Surrogate-model predictions

1. 4H-SiC, Ge atom occupying a Si site next to a Pd_Si substitution: surrogate HSE06 (remark: shallow levels aren't counted) E(+1/0) − E_VBM 0.24 eV
2. α-quartz SiO2, K at a Si site next to Nb substituting for Si: estimated HSE06 (remark: shallow levels aren't counted) thermodynamic charge transition level (-1/-2) from the valence band 3.24 eV
3. α-Al2O3, interstitial Li atom paired with interstitial Co at nearest-neighbour distance: ML-estimated HSE06 binding energy (positive if they attract) (between neutral defects) 2 eV
4. monoclinic HfO2, one Fe atom in an interstitial position and one W atom in place of a host Hf atom side by side: ML-estimated HSE06 (remark: shallow levels aren't counted) +5/+4 level relative to the VBM 1.28 eV
5. alpha-GaN, interstitial H next to an extra, interstitial Li atom: estimated HSE06 complex binding energy for total charge +2 -0.23 eV
6. silicon, Fe_i defect and an extra Na atom between lattice sites on neighbouring sites: ML-predicted HSE06 (remark: shallow levels aren't counted) +2/+1 ionization level above the VBM 0.33 eV
7. bulk 2H-WSe2, Cl_Se-Ti_W pair: ML-HSE06 neutral complex dissociation energy 2.07 eV
8. 2H-MoS2 (P63/mmc), C on S's site next to interstitial Li: estimated HSE06 (remark: shallow levels aren't counted) +1/0 charge-state transition energy above the VBM 0.17 eV
9. ZB gallium(III) arsenide, pair made of a gallium vacancy and an interstitial vanadium atom: ML-predicted HSE06 hybrid DFT association energy ((V$_{\mathrm{Ga}}$–vanadium$_{\mathrm{i}}$)[−1] formed from V$_{\mathrm{Ga}}$[−2] + vanadium$_{\mathrm{i}}$[+1], isolated defects minus complex) 2.33 eV
10. MgO (Fm-3m), diffusing Te interstitials in charge state -2, rock-salt: ML-HSE06 migration energy 1.69 eV
11. InGaZnO4 (P2/m), Be on Ga's site next to Zr on Zn's site, an ordered alloy: estimated HSE06 E_B (neutral) 3.09 eV
12. cubic Y2O3, 1NN complex of Ta at a site normally held by Y with Ga substituting for Y: ML-HSE06 (remark: shallow levels aren't counted) location of ε(+2/+1) above the valence band edge 4.44 eV
13. rhombohedral LaAlO3, nearest-neighbor pair of an extra, interstitial K atom and a Mg atom occupying a La site: estimated HSE06 (remark: shallow levels aren't counted) +1/0 ionization level above the VBM 0.41 eV
14. wurtzite ZnO, extra, interstitial manganese atom beside silicon in place of one zinc atom: estimated HSE06 (remark: shallow levels aren't counted) +3/+2 thermodynamic level (from VBM) 1.02 eV
15. monoclinic Ga2O3, Zn_Ga substitutional defect as a nearest neighbour of one O atom in an interstitial position: estimated HSE06 binding energy for Zn_Ga(-1) + O_i(0) → Zn_Ga–O_i(-1) 0.18 eV
16. monoclinic ZrO2, B_Zr-Si_Zr pair: ML-estimated HSE06 (remark: shallow levels aren't counted) transition level above valence band (0/-1) 1.13 eV
17. Si3N4, Sb(i), q = -1, β-phase: ML-estimated HSE06 migration enthalpy 0.3 eV
18. GaSb (F-43m), diffusing Pt interstitials, q = 0, zinc-blende: ML-predicted HSE06 migration barrier 0.51 eV
19. wurtzite AlN, complex of substitutional Ta on the Al sublattice and a Cr atom at an interstitial site: ML-predicted HSE06 (remark: shallow levels aren't counted) ε(0/-1) − E_V 5.16 eV
20. C (Fd-3m), nearest-neighbour configuration of Ag on the C sublattice and the H_i defect: ML-estimated HSE06 (remark: shallow levels aren't counted) -1/-2 thermodynamic level below the CBM 1.91 eV
21. germanium, nearest-neighbor pair of Zn at a Ge site and a Zn atom occupying a Ge site: estimated HSE06 complex binding energy with E_F at the valence band's top -0.11 eV
22. Hf0.5Zr0.5O2 in hafnia's polar orthorhombic form, with Hf and Zr in alternate (001) planes, Li atom occupying a Zr site paired with an extra, interstitial O atom: ML-predicted HSE06 (remark: shallow levels aren't counted) transition level for -1/-3 relative to the VBM 1.99 eV
23. bixbyite In2O3, Mn interstitial beside Ti replacing an In atom: ML-predicted HSE06 (remark: shallow levels aren't counted) +4/+3 thermodynamic level below the CBM 1.53 eV
24. HfSiO4 (I41/amd), interstitial Cu diffusion, zircon-type, charge 0: estimated r2SCAN energy barrier for diffusion (excluding formation) 0.13 eV